A fitted model's guesses for possibly hypothetical materials.

ML-r²SCAN with HSE06 band edges run on Sr6MgZr(BO3)6 (No. 148), La dopant on a Sr site, in the growth limit that most favours this defect (remark: further charges may be stable) finished: formation energy (EF = Eg/2) = -0.71 eV
ML-r²SCAN with HSE06 band edges run on gamma-magnesium orthogermanate, N dopant on an O site, in the growth limit that most favours this defect (remark: further charges may be stable) finished: formation energy (EF = Eg/2) = 3.25 eV
an ML model of the study of a defect (r²SCAN, against HSE06's band edges) run on BeZnSi2P4 (No. 82), Ni at an interstitial site (remark: further charges may be stable) finished: defect formation energy E_f (EF at midgap, most favorable chemical potentials) = 1.55 eV
ML-r²SCAN with HSE06 band edges run on Li2TaNbO6 (No. 146), Hf dopant on a Nb site, in the growth limit that most favours this defect (remark: further charges may be stable) finished: formation energy (EF = Eg/2) = -0.29 eV
ML-r²SCAN+rVV10 with HSE06 band edges run on InGaAlSb3 (Imm2), Ti on In's site, in the growth that favours it most (remark: further charges may be stable) finished: formation energy (EF = Eg/2) = 1.78 eV
ML-r²SCAN with HSE06 band edges run on Ta3InGa2O12 (No. 13), O vacancy, in the growth limit that most favours this defect (remark: further charges may be stable) finished: formation energy (EF = Eg/2) = 0.52 eV
ML-r²SCAN with HSE06 band edges run on lithium oxide (Li2O) (No. 225), N dopant on an O site, in the growth limit that most favours this defect (remark: further charges may be stable) finished: formation energy (EF = Eg/2) = 1.09 eV
an ML model of the study of a defect (r²SCAN, against HSE06's band edges) run on calcium titanate-type magnesium aluminate, Cl dopant on an O site (remark: further charges may be stable) finished: defect formation energy E_f (EF at midgap, most favorable chemical potentials) = 2.83 eV
ML-r²SCAN with HSE06 band edges run on Li2Mg3SnP4 (No. 157), Li vacancy, in the growth limit that most favours this defect (remark: further charges may be stable) finished: formation energy (EF = Eg/2) = 0.96 eV
ML-r²SCAN with HSE06 band edges run on Ca2NCl (I41/amd), N vacancy, in the growth that favours it most (remark: further charges may be stable) finished: formation energy (EF = Eg/2) = 0.16 eV
an ML model of the study of a defect (r²SCAN, against HSE06's band edges) run on Cd3La2Ge3O12 (No. 230), O vacancy (remark: further charges may be stable) finished: defect formation energy E_f (EF at midgap, most favorable chemical potentials) = -0.17 eV
ML-r²SCAN+rVV10 with HSE06 band edges run on Na3TaSe2S2 (No. 111), F dopant on a S site, in the growth limit that most favours this defect (remark: further charges may be stable) finished: formation energy (EF = Eg/2) = 1.73 eV
ML-r²SCAN+rVV10 with HSE06 band edges run on Ga2SiTe3 (Cc), Te vacancy, in the growth that favours it most (remark: further charges may be stable) finished: formation energy (EF = Eg/2) = 1.70 eV
ML-r²SCAN with HSE06 band edges run on Ho3AlO6 (No. 148), Al vacancy, in the growth limit that most favours this defect (remark: further charges may be stable) finished: formation energy (EF = Eg/2) = 1.69 eV
ML-r²SCAN+rVV10 with HSE06 band edges run on CuGaTeSe (No. 9), Sc dopant on a Cu site, in the growth limit that most favours this defect (remark: further charges may be stable) finished: formation energy (EF = Eg/2) = 2.50 eV
ML-r²SCAN+rVV10 with HSE06 band edges run on Sb2AsO2 (No. 12), Br dopant on an O site, in the growth limit that most favours this defect (remark: further charges may be stable) finished: formation energy (EF = Eg/2) = 1.99 eV
ML-r²SCAN with HSE06 band edges run on spinel zinc rhodium oxide, Ni dopant on an O site, in the growth limit that most favours this defect (remark: further charges may be stable) finished: formation energy (EF = Eg/2) = 3.20 eV
ML-r²SCAN with HSE06 band edges run on strontium imide (SrNH) (No. 62), Y dopant on a Sr site, in the growth limit that most favours this defect (remark: further charges may be stable) finished: formation energy (EF = Eg/2) = 0.44 eV
an ML model of the study of a defect (r²SCAN, against HSE06's band edges, with one trapped carrier's self-interaction removed) run on cubic boron nitride, Cd dopant on a B site (remark: further charges may be stable) finished: defect formation energy E_f (EF at midgap, most favorable chemical potentials) = 7.37 eV
ML-r²SCAN+rVV10 with HSE06 band edges run on CaBr2·6H2O (P321), N on O's site, in the growth that favours it most (remark: further charges may be stable) finished: formation energy (EF = Eg/2) = 2.17 eV
an ML model of the study of a defect (r²SCAN, against HSE06's band edges) run on Be32MoTe32 (No. 160), F at an interstitial site (remark: further charges may be stable) finished: defect formation energy E_f (EF at midgap, most favorable chemical potentials) = 1.36 eV
ML-r²SCAN with HSE06 band edges run on Rb4SrCaC4O12 (No. 2), Cl dopant on an O site, in the growth limit that most favours this defect (remark: further charges may be stable) finished: formation energy (EF = Eg/2) = 3.01 eV
ML-r²SCAN with HSE06 band edges run on tetragonal strontium magnesium tungstate, Ba dopant on a Sr site, in the growth limit that most favours this defect (remark: further charges may be stable) finished: formation energy (EF = Eg/2) = 0.10 eV
ML-r²SCAN with HSE06 band edges run on Al4C3 (R-3m), Tl on C's site, in the growth that favours it most (remark: further charges may be stable) finished: formation energy (EF = Eg/2) = 5.38 eV
ML-r²SCAN with HSE06 band edges run on orthorhombic bismuth metasilicate (No. 36), Bi vacancy, in the growth limit that most favours this defect (remark: further charges may be stable) finished: formation energy (EF = Eg/2) = 2.51 eV
an ML model of the study of a defect (r²SCAN+rVV10, against HSE06's band edges) run on vanadium pentoxide (V2O5) (No. 12), Si dopant on a vanadium site (remark: further charges may be stable) finished: defect formation energy E_f (EF at midgap, most favorable chemical potentials) = 2.45 eV
ML-r²SCAN+rVV10 with HSE06 band edges run on CaCuSbS3 (Pmn21), interstitial S, in the growth that favours it most (remark: further charges may be stable) finished: formation energy (EF = Eg/2) = 1.33 eV
ML-r²SCAN+rVV10 with HSE06 band edges run on Ba6Bi2SbP (No. 14), Bi-on-Sb antisite defect, in the growth limit that most favours this defect (remark: further charges may be stable) finished: formation energy (EF = Eg/2) = 0.20 eV
ML-r²SCAN+rVV10 with HSE06 band edges run on mercury sulfide (HgS) (No. 216), Li dopant on a Hg site, in the growth limit that most favours this defect (remark: further charges may be stable) finished: formation energy (EF = Eg/2) = 0.51 eV
ML-r²SCAN+rVV10 with HSE06 band edges run on Sc2GeS5 (No. 2), Cl dopant on a S site, in the growth limit that most favours this defect (remark: further charges may be stable) finished: formation energy (EF = Eg/2) = 0.43 eV
ML-r²SCAN with HSE06 band edges run on calcium metasilicate (CaSiO3) (No. 15), F dopant on an O site, in the growth limit that most favours this defect (remark: further charges may be stable) finished: formation energy (EF = Eg/2) = 0.32 eV
ML-r²SCAN with HSE06 band edges run on CuInF5 (No. 15), In-on-Cu antisite defect, in the growth limit that most favours this defect (remark: further charges may be stable) finished: formation energy (EF = Eg/2) = 0.49 eV